Surrogate-model predictions for possibly hypothetical materials (not calculations)

Within ML-r2SCAN+rVV10, trigonal SrIn2Ge2 (space group No. 164) is found to have a G-modulus of 30.0 GPa.
orthorhombic VMo2O6 (space group No. 31) was studied in ML-r2SCAN+U, where its G-modulus equals 103 GPa.
Within ML-r2SCAN meta-GGA, monoclinic Zr3Ge5Si2O20 (space group No. 3) is found to have a G-modulus of 87 GPa.
Within ML-r2SCAN+rVV10, rhombohedral Ho2PTe (space group No. 166) is found to have a G-modulus of 54 GPa.